ML-r2SCAN+U shifted to the HSE06 gap predicts that SrTb2Fe4Co2O13 (P42/mnm) has a refractive index at 589 nm (across c) of 2.42.
ML-r2SCAN+rVV10 shifted to the HSE06 gap gives rhombohedral YNaTe₂ (R3̄m) a refractive index at 589 nm (across c) of 2.96.
ML-r2SCAN+U+rVV10 shifted to the HSE06 gap gives Cu3GeO5 (P63/mmc) a refractive index at 589 nm (across c) of 2.26.
ML-r2SCAN shifted to the HSE06 gap predicts that trigonal IrNaRbF₆ (P312) has a refractive index at 589 nm (across c) of 1.49.
ML-r2SCAN+rVV10 shifted to the HSE06 gap predicts that ScCeO2Br2 (P4mm) has a refractive index at 589 nm (across c) of 1.95.
ML-r2SCAN+rVV10 shifted to the HSE06 gap gives CsKLi2Ir2Cl12 (P312) a refractive index at 589 nm (across c) of 1.63.
ML-r2SCAN+U shifted to the HSE06 gap predicts that tetragonal WVSr₂O₆ (I4/mmm) has a refractive index at 589 nm (across c) of 2.09.
ML-r2SCAN shifted to the HSE06 gap gives tetragonal Ga₂CdGeN₄ (I4̄2m) a refractive index at 589 nm (across c) of 2.46.